1. junction between InGaAs (12.5% In) and AlGaAs (37.5% Al), strained to InP (001): ML-HSE06 + SOC (remark: this method failed a lab check) band offset CBM(Al0.375Ga0.625As) − CBM(In0.125Ga0.875As) 0.45 eV
2. junction between HgMgS (18.75% Hg) and ZnSe, strained to GaAs (001): ML-HSE06 + SOC (remark: this method failed a lab check) band offset CBM(ZnSe) − CBM(Hg0.1875Mg0.8125S) 0.23 eV
3. Al0.875Ga0.125As0.625Sb0.375/Al0.25Ga0.75As0.625Sb0.375 on GaAs(001): ML-HSE06 + SOC (remark: this method failed a lab check) band offset CBM(Al0.25Ga0.75As0.625Sb0.375) − CBM(Al0.875Ga0.125As0.625Sb0.375) 0.22 eV
4. junction between InGaSb (43.75% In) and In0.25Al0.75As0.3125Sb0.6875, strained to In0.625Al0.375As (001): ML-HSE06 + SOC (remark: this method failed a lab check) band offset CBM(In0.25Al0.75As0.3125Sb0.6875) − CBM(In0.4375Ga0.5625Sb) 0.33 eV
5. AlAs0.625Sb0.375/GaAs0.9375Sb0.0625 on GaAs(001): ML-HSE06 + SOC (remark: this method failed a lab check) band offset CBM(GaAs0.9375Sb0.0625) − CBM(AlAs0.625Sb0.375) -0.08 eV
6. junction between InGaAs (31.25% In) and AlGaAs (56.25% Al), strained to AlAs0.375Sb0.625 (001): ML-HSE06 + SOC (remark: this method failed a lab check) band offset CBM(Al0.5625Ga0.4375As) − CBM(In0.3125Ga0.6875As) 0.70 eV
7. junction between Hg0.1875Zn0.8125S0.125Te0.875 and GeSn (3.125% Sn), strained to Si0.25Ge0.75 (001): ML-HSE06 + SOC (remark: this method failed a lab check) band offset CBM(Ge0.96875Sn0.03125) − CBM(Hg0.1875Zn0.8125S0.125Te0.875) -0.31 eV
8. junction between ZnSe and In0.4375Al0.5625As0.375P0.625, strained to AlAs0.875Sb0.125 (001): ML-HSE06 + SOC (remark: this method failed a lab check) band offset CBM(In0.4375Al0.5625As0.375P0.625) − CBM(ZnSe) 0.19 eV
9. junction between HgMgTe (68.75% Hg) and MgSeTe (75% Te), strained to CdTe (001): ML-HSE06 + SOC (remark: this method failed a lab check) band offset CBM(MgSe0.25Te0.75) − CBM(Hg0.6875Mg0.3125Te) 1.35 eV
10. junction between CdTe and CdSTe (75% Te), strained to MgS0.125Te0.875 (001): ML-HSE06 + SOC (remark: this method failed a lab check) band offset CBM(CdS0.25Te0.75) − CBM(CdTe) -0.30 eV
11. junction between In0.375Al0.1875Ga0.4375As and InAsP (56.25% P), strained to InP (001): ML-HSE06 + SOC (remark: this method failed a lab check) band offset CBM(InAs0.4375P0.5625) − CBM(In0.375Al0.1875Ga0.4375As) -0.14 eV
12. junction between GaAsSb (25% Sb) and GaAsSb (18.75% Sb), strained to GaAs (001): ML-HSE06 + SOC (remark: this method failed a lab check) band offset CBM(GaAs0.8125Sb0.1875) − CBM(GaAs0.75Sb0.25) -0.03 eV
13. Al0.25Ga0.75As0.75P0.25/Al0.5Ga0.5As0.625Sb0.375 on GaAs(001): ML-HSE06 + SOC (remark: this method failed a lab check) band offset CBM(Al0.5Ga0.5As0.625Sb0.375) − CBM(Al0.25Ga0.75As0.75P0.25) -0.01 eV
14. junction between SiGe (12.5% Ge) and Si0.9375Pt0.0625, strained to Si0.25Ge0.75 (001): ML-HSE06 + SOC (remark: this method failed a lab check) band offset CBM(Si0.9375Pt0.0625) − CBM(Si0.875Ge0.125) -0.02 eV
15. junction between SiGe (28.125% Ge) and Ge, strained to In0.25Ga0.75As (001): ML-HSE06 + SOC (remark: this method failed a lab check) band offset CBM(Ge) − CBM(Si0.71875Ge0.28125) 0.42 eV
16. Si0.6875Ge0.21875Sn0.09375/Si0.03125Ge0.96875 on Si0.25Ge0.75(001): ML-HSE06 + SOC (remark: this method failed a lab check) band offset CBM(Si0.03125Ge0.96875) − CBM(Si0.6875Ge0.21875Sn0.09375) 0.34 eV